crystal  space group  theory  result
Sc$_2$RuIrGa  Imm2, #44  ML-r2SCAN  longitudinal sound speed 4.90 km/s
Pt$_2$AgHg  P4/mmm, #123  ML-r2SCAN  Young's modulus 116 GPa